compound & symmetry & theory & frequency of the highest longitudinal optical (LO) mode at the Γ point [cm-1] \\
\hline
RuOF$_2$ & Immm & ML-r2SCAN+rVV10 & 929 \\
lutetium orthoarsenate & R3m & ML-r²SCAN & 965 \\
lanthanum polyphosphate & Imma & ML-r²SCAN & 1352 \\
diniobium pentoxide & Pbam & ML-r²SCAN & 995 \\
Al2AsP & P-4m2 & ML-r²SCAN & 464 \\
Ca(BF$_4$)F & C2/c & ML-r2SCAN+U & 1161 \\
La$_3$Dy$_3$Ga$_2$Ni$_2$S$_{14}$ & R$\bar{3}$ & ML-r²SCAN & 384 \\
Ba$_2$PtH$_4$ & Pnma & ML-r2SCAN+rVV10 & 1528 \\
MnHg3O4 & P3m1 & ML-r²SCAN & 662 \\
Na$_3$InS$_3$ & P2$_1$3 & ML-r²SCAN & 352 \\
sodium hydride & Cmcm & ML-r2SCAN+rVV10 & 1061 \\
Ag$_4$P$_2$S$_7$ & C2/c & ML-r²SCAN & 590 \\